Formula  Space group  System  Functional  Result
ZrSn₇GePt₅  Fm3̄m  -  ML-r²SCAN  net moment 0.00 μB per atom
GaNi4Mn  Cmcm  -  ML-r²SCAN  sunlight absorbed by an opaque piece 37 %
Sr₅OS₄  I4̄  -  ML-r²SCAN  cohesive energy 4.7 eV/atom
Mg₂Al₂O₅ (magnesium aluminum oxide)  Fmmm  -  ML-r²SCAN  mean sound speed 6.0 km/s
Dy2MoC2  P42/mnm  -  ML-r²SCAN  Poisson ratio 0.25
CaSnO₃ (calcium tin oxide)  Pm3̄m  (210) facet, from the bulk band edges  ML-r²SCAN  electron affinity 3.0 eV
BaGeAl₁₁  C2/m  -  ML-r²SCAN  rms Fermi velocity 9 ×10⁵ m/s
intermetallic Pd₄Ag₃Bi  I4/mmm  -  ML-r²SCAN  interband ε2 (0.75 eV) 43